Formula  Space group  Method  Density [g/cm³]
Y3Pt7B2  R-3m  ML-r2SCAN  13.9